Surrogate-model predictions for known or invented materials.

ML-r2SCAN+U run on Fr2Ba35NaHgAsO40 (P21/m, No. 11), neutral Fr vacancy, Fr-rich finished: formation energy = 2.43 eV